compound  symmetry  method  electron-phonon resistivity at 300 K [μΩ·cm]
Pt3Ti4N  Pm-3m  ML-DFT-r2SCAN  65
Pt4RhNb  I-43d  ML-DFT-r2SCAN  35.4
Sn3PdCa  I4mm  ML-DFT-r2SCAN  28.4
Ga3Al15Nb2Zr4La15  P31m  ML-DFT-r2SCAN  205
Rh2MgGe2  I4/mmm  ML-DFT-r2SCAN  19.9
AgPdRu  Cmcm  ML-DFT-r2SCAN  12.3
Mn8Nb3Si  P3m1  ML-DFT-r2SCAN  164
scandium monoboride  P-6m2  ML-DFT-r2SCAN  23.8
Mn3Ga3PRu2  Imm2  ML-DFT-r2SCAN  77
Cd2Ti2C3  P6_3/mmc  ML-DFT-r2SCAN  23.2
Y3S4  I-43d  ML-PBEsol + SOC  226
Sn3V4Ta3C5  R3m  ML-DFT-r2SCAN  34.5